compound & symmetry & case & functional & remark & result \\
\hline
ZrNi/3C-SiC(110) Schottky contact & - & - & ML-r²SCAN & - & interfacial energy γ 1.58 J m-2 \\
NaFeCl3 & R-3 & - & ML-r2SCAN+U+rVV10 & - & average electron effective mass 21.0 m₀ \\
Tl2Mn2O7 & Fd-3m & at 300 K & ML-r2SCAN+U & - & isotopically pure lattice thermal conductivity 3.3 W/(m K) \\
monoclinic ZrS3(001)/cubic Si(100) junction & - & - & ML-r2SCAN+rVV10 & this method failed a lab check & W_sep 1.10 J m-2 \\
Ba3In2As4 & Pnnm & - & ML-r2SCAN and r2SCAN+rVV10 & - & static ε_r 19.2 \\
Ir & Fm-3m & dilute Ge impurity & ML-r²SCAN & - & heat of solution with respect to the pure elemental solute 0.46 eV \\
interface between Os(0001) and Ga2O3(010) (β-gallia structure) & - & - & ML-r2SCAN+rVV10 & this method failed a lab check & W_sep 2.41 J m-2 \\
P0.6Nb0.4O1.9/GaN & - & - & ML-r2SCAN with hybrid band edges & a learned potential made the glass; this method failed a lab check & conduction band offset (barrier for electrons) 1.85 eV \\
LiTlCdTe3 & P-1 & - & ML-r2SCAN+rVV10 & - & bulk modulus B 25.2 GPa \\
Ta2Ru4CaGe & I41/amd & (102) surface & ML-r²SCAN & - & work function Φ 3.65 eV \\
Ni4B3 on ZnO(0001) & - & - & ML-r²SCAN & - & interfacial energy γ 1.32 J m-2 \\
film of cubic Ac(111) on tetragonal CuBS2(101) & - & - & ML-r2SCAN+rVV10 with HSE06 band edges & this method failed a lab check & electron Schottky barrier 1.08 eV \\